| Crystal | Space group | Theory | Stiffness coefficient c44 [GPa] |
|---|---|---|---|
| Ti₄CrNi₄B₁₈ | Imma | ML-r2SCAN meta-GGA | 170.5 |